These calculated values have been blurred a little, so none is exact

{"compound": "Si", "system": "F-As pair (Fᵢ–As(Si))", "method": "approximate HSE06 hybrid DFT", "complex binding energy ((As(Si)-Fᵢ)[0] formed from As(Si)[+1] + Fᵢ[-1], positive if bound) [eV]": 0.69}
{"compound": "HfZrO4", "space_group": "Pc", "system": "Al on Zr's site next to Sr on Hf's site, an ordered alloy", "method": "approximate HSE06 hybrid DFT", "remark": "the host may rearrange around Al_Zr–Sr_Hf(0); the host may rearrange around Al_Zr(+1); the host may rearrange around Sr_Hf(+2)", "complex binding energy (Fermi level at the host's own trapped hole's level, positive if bound) [eV]": 0.77}
{"compound": "α-quartz GeO₂", "system": "F-Al pair (F(O)–Al(Ge))", "method": "approximate HSE06 hybrid DFT", "complex binding energy (neutral defects, positive if bound) [eV]": 4.79}
{"compound": "alpha-Al₂O₃", "space_group": "R-3c, No. 167", "system": "Ge-C pair (Ge(Al)–C(O))", "method": "approximate HSE06 hybrid DFT", "complex binding energy ((C(O)-Ge(Al))[-1] formed from C(O)[-2] + Ge(Al)[+1], positive if bound) [eV]": 3.14}
{"compound": "β-Si₃N₄", "system": "Si-Si pair (Si(N)–Si(N))", "method": "approximate HSE06 hybrid DFT", "complex binding energy ((Si(N)-Si(N))[+2] formed from Si(N)[+1] + Si(N)[+1], positive if bound) [eV]": 0.02}
{"compound": "monoclinic HfO2", "space_group": "P21/c", "system": "La on Hf's site next to N on O's site", "method": "approximate HSE06 hybrid DFT", "remark": "La_Hf–N_O(0) has rearranged away from the named sites; the host may rearrange around La_Hf–N_O(0)", "complex binding energy (neutral defects, positive if bound) [eV]": 1.88}
{"compound": "4H-SiC", "system": "F-Be pair (F(C)–Be(Si))", "method": "approximate HSE06 hybrid DFT", "complex binding energy ((Be(Si)-F(C))[-1] formed from Be(Si)[-2] + F(C)[+1], positive if bound) [eV]": 2.64}
{"compound": "baddeleyite (ZrO₂)", "system": "La-Ga pair (La(Zr)–Ga(Zr))", "method": "approximate HSE06 hybrid DFT", "complex binding energy ((Ga(Zr)-La(Zr))[-2] formed from Ga(Zr)[-1] + La(Zr)[-1], positive if bound) [eV]": 0.58}
{"compound": "beta-Ga₂O₃", "space_group": "C2/m, No. 12", "system": "S-Hf pair (S(O)–Hf(Ga))", "method": "approximate HSE06 hybrid DFT", "remark": "Hf_Ga–S_O(+5) may not be converged; the host may rearrange around Hf_Ga–S_O(+5); S_O(+4) may not be converged; the host may rearrange around S_O(+4)", "complex binding energy (Fermi level at the host's own trapped hole's level, positive if bound) [eV]": -1.46}
{"compound": "GaN (gallium nitride)", "system": "Fe-Al pair (Fe(Ga)–Al(Ga))", "method": "approximate HSE06 hybrid DFT", "complex binding energy (Fermi energy at the conduction band edge, positive if bound) [eV]": 0.12}
{"compound": "tungstenite (WS₂)", "space_group": "P6₃/mmc, No. 194", "system": "H-Ta pair (Hᵢ–Ta(W))", "method": "approximate HSE06 hybrid DFT", "complex binding energy ((Ta(W)-Hᵢ)[0] formed from Ta(W)[-1] + Hᵢ[+1], positive if bound) [eV]": 1.21}
{"compound": "zinc blende BN", "system": "vacancy-O pair (v(N)–O(N))", "method": "approximate HSE06 hybrid DFT", "remark": "O_N–v_N can rearrange into a lower defect; v_N can rearrange into a lower defect", "complex binding energy (Fermi energy at mid-gap, positive if bound) [eV]": -0.77}
{"compound": "α-quartz SiO2", "space_group": "P3221", "system": "C on Si's site next to interstitial Li", "method": "approximate HSE06 hybrid DFT", "remark": "C_Si–Li_i can rearrange into a lower defect", "complex binding energy ((C(Si)-Liᵢ)[0] formed from C(Si)[0] + Liᵢ[0], positive if bound) [eV]": 2.03}
{"compound": "AlN (aluminum nitride)", "system": "vacancy-Ge pair (v(Al)–Ge(Al))", "method": "approximate HSE06 hybrid DFT", "remark": "v_Al can rearrange into a lower defect", "complex binding energy (Fermi energy at mid-gap, positive if bound) [eV]": 1.93}
{"compound": "zinc-blende GaAs", "space_group": "F-43m", "system": "Be on Ga's site next to Se on As's site", "method": "approximate HSE06 hybrid DFT", "complex binding energy (neutral defects, positive if bound) [eV]": 1.47}
{"compound": "zircon (ZrSiO₄)", "system": "P-Al pair (P(Si)–Al(Si))", "method": "approximate HSE06 hybrid DFT", "complex binding energy ((Al(Si)-P(Si))[+1] formed from Al(Si)[0] + P(Si)[+1], positive if bound) [eV]": 0.02}
{"compound": "bixbyite Sc₂O₃", "system": "vacancy-N pair (v(O)–N(O))", "method": "approximate HSE06 hybrid DFT", "complex binding energy (neutral defects, positive if bound) [eV]": 2.59}
{"compound": "ZnSe (zinc selenide)", "system": "Cl-Al pair (Cl(Se)–Al(Zn))", "method": "approximate HSE06 hybrid DFT", "remark": "the host may rearrange around Al_Zn–Cl_Se(0)", "complex binding energy (neutral defects, positive if bound) [eV]": -0.4}
{"compound": "rhombohedral perovskite LaAlO₃", "system": "N-Mg pair (N(O)–Mg(Al))", "method": "approximate HSE06 hybrid DFT", "complex binding energy ((Mg(Al)-N(O))[-2] formed from Mg(Al)[-1] + N(O)[-1], positive if bound) [eV]": -0.38}
{"compound": "InGaZnO₄ (indium gallium zinc oxide)", "space_group": "P2/m, No. 10", "system": "Sn-Li pair (Sn(In)–Li(Zn)), an ordered alloy", "method": "approximate HSE06 hybrid DFT", "complex binding energy (neutral defects, positive if bound) [eV]": 2.9}
{"compound": "sinoite (Si₂N₂O)", "system": "H-F pair (Hᵢ–F(O))", "method": "approximate HSE06 hybrid DFT", "complex binding energy ((F(O)-Hᵢ)[-2] formed from F(O)[-1] + Hᵢ[-1], positive if bound) [eV]": 0.08}
{"compound": "cubic ZnS", "system": "H-Ag pair (Hᵢ–Ag(Zn))", "method": "approximate HSE06 hybrid DFT", "complex binding energy (Fermi energy at the conduction band edge, positive if bound) [eV]": -0.43}
{"compound": "C", "space_group": "Fd-3m, No. 227", "system": "Al-vacancy complex (v(C)–Al(C))", "method": "approximate HSE06 hybrid DFT", "complex binding energy ((Al(C)-v(C))[+1] formed from Al(C)[0] + v(C)[+1], positive if bound) [eV]": 6.84}
{"compound": "ZnO (zinc oxide)", "system": "In-Ag pair (In(Zn)–Ag(Zn))", "method": "approximate HSE06 hybrid DFT", "complex binding energy ((Ag(Zn)-In(Zn))[+1] formed from Ag(Zn)[0] + In(Zn)[+1], positive if bound) [eV]": -0.09}